crystal & method & unrelaxed W_sep [J/m²] \\
\hline
CuZn (110)/antimony telluride monolayer & ML-r2SCAN+rVV10 & 0.82 \\
indium (101)/palladium diselenide monolayer & ML-r2SCAN+rVV10 & 0.63 \\
silver (111)/lead iodide monolayer & ML-r2SCAN+rVV10 & 0.40 \\
hafnium nitride (100)/hafnium diselenide monolayer & ML-r2SCAN+rVV10 & 1.63 \\
copper (100)/zirconium nitride chloride monolayer & ML-r2SCAN+rVV10 & 0.44 \\
rhodium (111)/molybdenum diselenide monolayer & ML-r2SCAN+rVV10 & 1.45 \\
monolayer PtS2 on Bi(01-12) & ML-r2SCAN+rVV10 & 0.38 \\
zinc (101̄0)/MoSi₂N₄ monolayer & ML-r2SCAN+rVV10 & 0.34 \\
1T-TaS₂/germanium monosulfide monolayer & ML-r2SCAN+rVV10 & 0.33 \\
cobalt (101̄0)/zirconium diselenide monolayer & ML-r2SCAN+rVV10 & 1.30 \\
monolayer WSSe (S side down) on Ni(111) & ML-r2SCAN+rVV10 & 1.26 \\
molybdenum (111)/hafnium disulfide monolayer & ML-r2SCAN+rVV10 & 2.15 \\